Estimates, from a fitted model

# ML-estimated Debye temperature [kelvin]; ML-estimated formation enthalpy [eV per atom]; ML-estimated atomic volume [Å³]
Sc6Sb2Co | 320 -0.75 22
NaBi2 | 120 -0.24 31
Ag2Cd2Sb2OF2 | 160 -0.99 18.6
Ba3Ge6Ir6Kr2 | 220 -0.65 22
TlLaSSeO | 200 -1.83 23
NbN4Ge12 | 360 -0.05 17.0
InPd3 | 270 -0.48 15.7
Li5Ce7Ga11 | 260 -0.56 22
Ru2AsGe2.4P0.6 | 390 -0.37 15.8
NiMo | 460 -0.06 13.1
Pr0.98Sb0.81Te0.41S0.8 | 250 -1.59 27
WNi8 | 420 -0.05 11.3
RbCl2 | 140 -1.50 33
Er2Rh3As4 | 280 -0.99 17.4
ZrF2Al | 430 -2.69 14.4
La2NbSi5Ru7 | 390 -0.72 16.1
SrMgCdAs2 | 280 -0.88 25
Co0.12W0.88 [Im-3m] | 360 0.04 15.3
HfTiPN3 | 580 -1.34 10.9
Ti3Al0.86Ga0.14 | 480 -0.27 16.8
Fe0.95Ni0.05 [Im-3m] | 450 0.01 11.9
Hf2GaSiNi2 | 350 -0.77 15.0
Os3C12I2S12 | 180 0.16 23
Nb0.97Mo0.03B2 | 850 -0.74 9.0
KFeP | 300 -0.52 22
C0.99B0.01 | 2100 -0.02 5.8
Er2ScSn | 230 -0.58 26
YS0.594Se0.396O0.006 | 300 -2.23 22
SrZr2In9 [P6/mmm] | 220 -0.38 24
ZnSbTePd3 | 200 -0.48 18.6
Ca0.8Sr0.2PPd3 | 240 -0.85 17.0
Zn50In17Cr33 | 310 -0.02 15.8